# Learned estimates of DFT results for real and hypothetical materials

| crystal | symmetry | functional | estimated band gap [eV] |
|---|---|---|---|
| tetragonal As2Hf3Ni4Sb2 | No. 121 | ML-G0W0 with spin-orbit coupling | 0.75 |